Estimated by a model fitted to DFT

| Crystal | Theory | Remark | Work of separation [J/m²] |
|---|---|---|---|
| TiAl3(001) [I4/mmm]/ZnO(10-10) [P63mc] | ML-r²SCAN+rVV10 | this method failed a lab check: work of separation | 2.16 |
| MgI2(0001) [P-3m1]/Rb2PtCl6(111) [Fm-3m] | ML-r²SCAN+rVV10 | - | 0.22 |
| Bi2OS2(001) [P4/nmm]/TiO2(100) [P42/mnm] | ML-r²SCAN+rVV10 | - | 0.37 |
| Nb3Se4(10-10) [P63/m]/Co2FeAl(111) [Fm-3m] | ML-r²SCAN+rVV10 | - | 2.36 |
| Im-3m Ir3Ge7(100) on Pm-3m ZrRh3(100) | ML-r²SCAN+rVV10 | - | 4.08 |
| Al(001) on Si-ended V3Si(111) (A15 structure) | ML-r²SCAN+rVV10 | this method has passed no lab check, and failed one on pairs that react | 3.15 |
| 4H SiC(0001)B/HfO2(111) [Fm-3m] | ML-r²SCAN+rVV10 | - | 2.13 |
| Fe3C(010) [Pnma]/Rb2O(110) [Fm-3m] | ML-r²SCAN+rVV10 | this method failed a lab check: work of separation | 1.57 |
| RuSb2(010) [Pnnm]/NaCl(110) [Fm-3m] | ML-r²SCAN+rVV10 | - | 0.26 |
| ThOS(001) [P4/nmm]/Cu2ZnSnS4(001) [I-4] | ML-r²SCAN+rVV10 | - | 0.83 |
| YB2(10-10) [P6/mmm]/VIr3(100) [Pm-3m] | ML-r²SCAN+rVV10 | - | 6.09 |
| P-3m1 MgI2(0001) on P63mc PbI2(0001) | ML-r²SCAN+rVV10 | - | 0.15 |
| La2O3(01-11) [P-3m1]/CuAlO2(10-10) [P63/mmc] | ML-r²SCAN+rVV10 | - | 1.06 |
| Zr5Si3(0001) [P63/mcm]/Nd(0001) [P63/mmc] | ML-r²SCAN+rVV10 | - | 2.56 |
| GeSe(001) [Pnma]/BiFeO3(11-20) [R3c] | ML-r²SCAN+rVV10 | - | 0.62 |
| P-62m Pt2Ge(10-11) on Fm-3m Cu(111) | ML-r²SCAN+rVV10 | - | 3.07 |
| CaTiO3(010) [Pnma]/Sr2ZnN2(001) [I4/mmm] | ML-r²SCAN+rVV10 | - | 3.04 |
| ScAl3(110) [Pm-3m]/OsSb2(010) [Pnnm] | ML-r²SCAN+rVV10 | this method failed a lab check: work of separation | 1.92 |
| Co2FeSi(111) [Fm-3m]/Al2TiO5(010) [Cmcm] | ML-r²SCAN+rVV10 | this method failed a lab check: work of separation | 1.32 |
| P63/mmc Nb2AlC(0001) on P63/mmc Tb(0001) | ML-r²SCAN+rVV10 | - | 3.27 |
| MgSiN2(100) [Pna21]/CsO(011) [Immm] | ML-r²SCAN+rVV10 | - | 0.63 |
| P63/m Nb3Se4(10-10) on Fm-3m SrO(100) | ML-r²SCAN+rVV10 | this method failed a lab check: work of separation | 0.86 |
| AgYTe2(100) [P-421m]/AlF3(10-14) [R-3c] | ML-r²SCAN+rVV10 | - | 0.93 |
| BaNb4O6(100) [P4/mmm]/SrNbO3(010) [Pnma] | ML-r²SCAN+rVV10 | - | 3.73 |
| P63/mmc PtSb(10-10) on Pm-3m CoAl(110) | ML-r²SCAN+rVV10 | - | 2.59 |
| CdSnAs2(100) [I-42d]/Rh2S3(100) [Pbcn] | ML-r²SCAN+rVV10 | - | 0.92 |
| Ti3InN(111) [Pm-3m]/TiC(100) [Fm-3m] | ML-r²SCAN+rVV10 | - | 3.16 |
| Ti2InN(0001) [P63/mmc]/V3B4(112) [Immm] | ML-r²SCAN+rVV10 | - | 4.79 |
| LaScO3(001) [Pnma]/LaGaO3(100) [Pnma] | ML-r²SCAN+rVV10 | - | 3.09 |
| CuInSe2(110) [I-42d]/Cu2O(110) [Pn-3m] | ML-r²SCAN+rVV10 | - | 1.19 |
| RuO2(100) [P42/mnm]/PdSb2(110) [Pa-3] | ML-r²SCAN+rVV10 | - | 1.74 |
| Al(111) in contact with rock salt-type ZrN(001) | ML-r²SCAN+rVV10 | this method has passed no lab check, and failed one on pairs that react | 1.82 |